Neural-network predictions for possibly hypothetical materials (not simulated directly)

| compound | symmetry | method | effective mass of holes [m₀] |
|---|---|---|---|
| triclinic CuGa$_{2}$Tl$_{6}$NbF$_{20}$ | P-1, triclinic | ML-r2SCAN+rVV10 | 19.1 |